Estimated by a model fitted to DFT

[ML-predicted HSE06] monoclinic ZrO2, interstitial Ni atom next to one La atom in place of a host Zr atom: pair binding energy at total charge 0 = 0.47 eV
[ML-predicted HSE06] wurtzite GaN (P63mc), interstitial O adjacent to an extra Cu atom between lattice sites: energy lowering upon pairing, Cu_i(+1) + O_i(0) → Cu_i–O_i(+1) = 0.68 eV